Neural-network predictions (not calculations)

cubic ZrO2(111)/monoclinic BiVO4(010) interface by ML-r2SCAN+rVV10 with HSE06 band edges -> VBO (film − the substrate) -0.27 eV
I41/a BaMoO4(001) on P-3m1 Tm2O2S(0001), fit 2 by ML-r2SCAN+rVV10 with HSE06 band edges (remark: 4f levels left out) -> VBO (film − the substrate) -2.49 eV
K2Se(111)/BeSe(110) interface by ML-r2SCAN+rVV10 with HSE06 band edges -> VBO (film − the substrate) 2.28 eV
hexagonal MoTe2(0001)/Ta2O5(110) interface by ML-r2SCAN+rVV10 with HSE06 band edges -> VBO (film − the substrate) 1.76 eV
6H SiC(0001)B/MgF2(110) interface by ML-r2SCAN+rVV10 with HSE06 band edges -> VBO (film − the substrate) 5.39 eV
R-3c LaAlO3(10-14) on R-3m KErTe2(10-14) by ML-r2SCAN+rVV10 with HSE06 band edges (remark: 4f levels left out) -> VBO (film − the substrate) -3.35 eV
I4/m Ba2CaWO6(001) on Fm-3m SrSe(100) by ML-r2SCAN+rVV10 with HSE06 band edges -> VBO (film − the substrate) -2.04 eV
Bi2Te2S(0001)/BaHBr(001) interface by ML-r2SCAN+rVV10 with HSE06 band edges -> VBO (film − the substrate) 0.89 eV